Estimates for ideal, clean interfaces

compound	theory	remark	work of separation [J/m²]
P63/mmc Hf(10-11) on Fm-3m LaH2(110)	ML-r2SCAN+rVV10	-	1.9
cubic FeRh (110) on a NaTl-type LiGa (110) substrate	ML-r2SCAN+rVV10	-	2.8
tetragonal Ti3Ge (101) on a fcc Ag (111) substrate	ML-r2SCAN+rVV10	-	2.4
bcc Nb (111) on a hexagonal FeSn (10-10) substrate	ML-r2SCAN+rVV10	-	3.2
P4/mmm FePt(100) on Pnma NaMgF3(001)	ML-r2SCAN+rVV10	this method failed a lab check: work of separation	0.7
cubic ZrC (100) on a fluorite ThO2 (110) substrate	ML-r2SCAN+rVV10	this method failed a lab check: work of separation	1
tetragonal CoSn2 (110) on a monoclinic Co2Al9 (001) substrate	ML-r2SCAN+rVV10	-	2.2
hexagonal Ti2GaC (0001) on a rhombohedral SmSI (0001) substrate	ML-r2SCAN+rVV10	this method failed a lab check: work of separation	1.1